Learned estimates of DFT results for real and hypothetical materials (not simulated directly):

compound  symmetry  functional  K/G
SrMg$_3$PoPtO$_8$  #149  ML-r2SCAN meta-GGA  2.21